Predictions of a model fitted to DFT

crystal	method	rigid work of separation [J/m2]
Co(10-10) contact to monolayer GeS	ML-r2SCAN+rVV10	2.9